These calculated values have been blurred a little, so none is exact

When substitutional La on the Hf sublattice next to La replacing a Hf atom in o-HfO2 [Pca21] is calculated with approximate HSE06 (remark: the host may rearrange around La_Hf–La_Hf(+1); the host may rearrange around La_Hf(+1)), the pair binding energy (La_Hf(0) + La_Hf(+1) → La_Hf–La_Hf(+1)) is 0.62 eV.